Output of a DFT surrogate for possibly hypothetical materials

Formula, Space group, Case, Theory, Remark, Charge-state transition level (-1/0) referenced to the VBM [eV]
Rb4Mg3Te4Rh6Se12, #227, vanadium-on-rhodium substitution, ML-r2SCAN with HSE06 band edges, further charges may be stable, 0.9
MnSiP5, #2, phosphorus self-interstitial (P_i), ML-r2SCAN with HSE06 band edges, further charges may be stable, 1.0
ScIn2F7, Cm, Fe on Sc's site, ML-HSE06 hybrid DFT, further charges may be stable, 1.5
MnScSe3, #12, manganese vacancy (V_Mn), ML-r2SCAN with HSE06 band edges, further charges may be stable, 0.1
Ag2BePbS4, I-4, Pb on S's site, ML-HSE06 hybrid DFT, further charges may be stable, 1.2
WS2, R3m, S on W's site, ML-DD-RSH-CAM, further charges may be stable, 0.8
CaSb2F12, #2, interstitial hydrogen (H_i), ML-r2SCAN+rVV10 with HSE06 band edges, further charges may be stable, 5.8
lithium hexathiohypodiphosphate, #164, chlorine-on-sulfur substitution (Cl_S), ML-HSE06 hybrid DFT, further charges may be stable, 2.0
copper tungsten sulfide, #121, interstitial hydrogen (H_i), ML-HSE06 hybrid DFT, further charges may be stable, 2.1
ordered BeTe0.75Se0.25, #115, aluminum-on-beryllium substitution (Al_Be), ML-HSE06 hybrid DFT, further charges may be stable, 2.5
CsI2Cl, #160, cesium vacancy (V_Cs), ML-r2SCAN+rVV10 with HSE06 band edges, further charges may be stable, 0.8
SrGa2As2, #10, carbon-on-arsenic substitution (C_As), ML-HSE06 hybrid DFT, further charges may be stable, 0.0